Estimates for ideal, clean interfaces

{"formula": "B2 TiRe(100)/rhombohedral RbErO2(10-14) interface", "xc": "surrogate r2SCAN+rVV10", "remark": "this method failed a lab check: work of separation", "ideal work of separation [J/m2]": 1.5}
{"formula": "B2 TiRe(100)/cubic RuAl(110) interface", "xc": "surrogate r2SCAN+rVV10", "ideal work of separation [J/m2]": 4.9}